Machine-learning estimates, not calculations

formula	functional	work of separation [J/m²]
orthorhombic BeSiN2 (010)/α-B6O (10-11) stack	ML-predicted r2SCAN+rVV10	2.8
rhombohedral Ti5Al2C3 (0001)/orthorhombic PtSi (100) stack	ML-predicted r2SCAN+rVV10	4.4